Predictions of a model fitted to DFT for possibly hypothetical materials.

[ML-HSE] O10H16ClCuN4S2 [C2/c, No. 15]: estimated energy band gap = 4.39 eV
[ML-HSE] Sc11GaIn12N24 [Pm]: estimated energy band gap = 2.36 eV
[ML-HSE] TlIn2PaO8 [C2/m, No. 12]: estimated energy band gap = 2.50 eV
[ML-HSE] Sc3TiPd4 [P6/mmm, No. 191]: estimated energy band gap = 0.00 eV
[ML-HSE] ZnCa2Te [R3m, No. 160]: estimated energy band gap = 0.05 eV
[ML-HSE] BaIn2TeSe2S [F222, No. 22]: estimated energy band gap = 2.51 eV
[ML-HSE] Li2Ca2US6 [P1, No. 1]: estimated energy band gap = 2.18 eV
[ML-HSE] Rb7Cu6O13 [Cmcm, No. 63]: estimated energy band gap = 2.22 eV
[ML-GW (G0W0@r²SCAN)] Rb2Fr2TiSiF12 [P-3m1, No. 164]: estimated energy band gap = 9.55 eV
[ML-HSE] Tc6PI9 [P-1, No. 2]: estimated energy band gap = 1.31 eV
[ML-HSE] Li2V3InF12 [I-42d, No. 122]: estimated energy band gap = 1.76 eV
[ML-GW (G0W0@r²SCAN)] SrMo(PO4)2 [P-1, No. 2]: estimated energy band gap = 2.51 eV
[ML-HSE] Si2Te3 [C2, No. 5]: estimated energy band gap = 2.05 eV
[ML-HSE] RbNaZnS2 [Fmm2, No. 42]: estimated energy band gap = 3.37 eV
[ML-HSE] TmHoS2 [P2/c, No. 13] (remark: 4f levels left out): estimated energy band gap = 0.00 eV
[ML-HSE] Nb2AlZnInO7 [R3m, No. 160]: estimated energy band gap = 1.87 eV
[ML-HSE] CsK2Ag3P2 [R-3m]: estimated energy band gap = 1.79 eV
[ML-HSE] Ca3Ga9SnCN11 [P-1]: estimated energy band gap = 2.64 eV
[ML-HSE] Sr7Ir16O45(AlO3) [P31m]: estimated energy band gap = 0.51 eV
[ML-HSE06 with spin-orbit coupling] Li21SnBi2S6 [P21]: estimated energy band gap = 0.84 eV
[ML-HSE] C14H16Se5 [P-1, No. 2]: estimated energy band gap = 2.17 eV
[ML-HSE] Ba4La4P3N3F2 [P3m1, No. 156]: estimated energy band gap = 1.23 eV
[ML-HSE06+D3] AgBa2GaSe4 [I-42m]: estimated energy band gap = 2.27 eV
[ML-HSE] Ce6CrCu2Ru2O17 [Cm, No. 8]: estimated energy band gap = 0.88 eV
[ML-HSE] CaBiO2Cl [I4mm, No. 107]: estimated energy band gap = 3.36 eV
[ML-HSE] KAl6SN5O [P-6m2, No. 187]: estimated energy band gap = 3.80 eV
[ML-HSE] Ti2(CN2)N2 [P-3m1, No. 164]: estimated energy band gap = 2.24 eV
[ML-HSE] Ta11NiSi24 [C2]: estimated energy band gap = 0.00 eV
[ML-HSE] C8H4Tl2O4 [P21/c, No. 14]: estimated energy band gap = 3.57 eV
[ML-HSE] Li2UW2O10 [Pnma]: estimated energy band gap = 4.04 eV
[ML-HSE] Dy2MgTiO6 [P21/c, No. 14] (remark: 4f levels left out): estimated energy band gap = 5.10 eV
[ML-HSE] Ag8GaAl7O16 [P2/c, No. 13]: estimated energy band gap = 2.60 eV